Within ML-r2SCAN, vanadium indium ruthenium oxide (V3In14Ru7O42) in I-4, #82 is found to have a predicted energy gap of 0.08 eV.
Within an ML model of a learned potential, Al2O3–SiO2–SrO glass (42.9 mol% Al2O3, 45.7 mol% SiO2, 11.4 mol% SrO) is found to have a mass density of 2.80 g/cm^3.